# Estimates from a network trained on simulations for possibly hypothetical materials (not first-principles results)

We ran ML-r2SCAN meta-GGA on Sr3Ti on a ZrO2 substrate (remark: a learned potential made the glass) and found that its unrelaxed work of separation is 3.4 J/m². We ran ML-r2SCAN+rVV10 with HSE06 band edges on 1L BiOI/Ir(100) (remark: this method failed a lab check) and found that its electron barrier is -0.3 eV. We ran ML-r2SCAN meta-GGA on orthorhombic ordered Mg0.2Zn0.8O in Cmc21 (remark: without LO-TO splitting) and found that its top optical phonon is 575 cm⁻¹. When the (010) surface plane of orthorhombic Bi3CuInMg2 in Pnna is calculated with ML-r2SCAN+rVV10, the work function is 4.2 eV. We ran ML-HSE06 hybrid DFT on the Al_Mg defect in rhombohedral MgBa2C6O6N6 in R-3 (remark: further charges may be stable) and found that its transition level above valence band (+1/0) is 4.8 eV. We ran ML-r2SCAN+rVV10 on the (112) surface plane of orthorhombic ZnAlSc in Pnma and found that its work function is 4.1 eV. When CrU2S6 in P21/c is calculated with ML-r2SCAN meta-GGA, the energy of formation is -1.5 eV per atom. When tetragonal ScLaSrO4 in I4mm is calculated with ML-r2SCAN meta-GGA (remark: without LO-TO splitting), the top optical phonon is 619 cm⁻¹. We ran ML-DFT-LDA on the (331) surface of YbPd2Sn in Fm-3m and found that its work function is 4.0 eV. We ran ML-r2SCAN meta-GGA on Be as a dilute alloying solute in tetragonal Sb in I41/amd and found that its heat of solution from its element is 0.6 eV. When a-Zr32.2Y3.2O55.6N9 is calculated with ML-r2SCAN+rVV10 (remark: a learned potential made the glass), the Young's modulus is 141 GPa. We ran ML-r2SCAN+rVV10 on Co(0001) on TaC(110) (rock salt structure) (remark: this method failed a lab check) and found that its work of separation is 4.5 J/m². When rhombohedral SnNi3Sc4La4Ge in R-3m is calculated with ML-r2SCAN meta-GGA, the plasma frequency is 2.0 eV. We ran ML-HSE06 + spin-orbit coupling on the GaAsSb (Sb fraction 0.25)–In0.375Al0.25Ga0.375As heterointerface on GaAs(001) (remark: this method failed a lab check) and found that its hole barrier from the first layer into the second is 0.4 eV. When the (10-4) surface of Sr2ScZrO6 in P21/c is calculated with ML-r2SCAN meta-GGA, the surface energy is 1.0 J/m². We ran ML-r2SCAN+rVV10 on CdZnTe2(100) [zincblende (110)] deposited on AlN(0001)A, coincidence cell 2 (remark: this method failed a lab check) and found that its work of separation is 1.4 J/m².